Surrogate-model predictions for materials that may not exist (not simulated directly)

compound	space group	functional	ε″ (interband, 1.5 eV)
Ga₂HfIr₄Mg₃Rh₂	I4/mmm	ML-DFT (r2SCAN)	23.8